Output of a DFT surrogate for real and hypothetical materials.

## α-dibismuth trimolybdenum dodecaoxide, (010) slab
ML-r2SCAN+rVV10 results
ionisation energy: 7.7 eV

## CaO12S3Sn [R3c, rhombohedral], (10-11) slab
ML-r²SCAN results
ionisation energy: 7.4 eV